NaIn3Te6Pd14 (space group Cmm2, No. 35), (221) facet / ML-r²SCAN+rVV10 / surface formation energy: 0.95 J m-2